Neural-network predictions for real and hypothetical materials (not calculations)

When FeInTeO₆ (space group P3̄1c) is calculated with ML-r²SCAN (remark: without LO-TO splitting), the highest optical phonon frequency at Γ is 725 cm⁻¹.